Formula; Symmetry; Functional; Estimated band gap [eV]
V9Zn2CoP9O39; P21/m; ML-r2SCAN+U; 0.68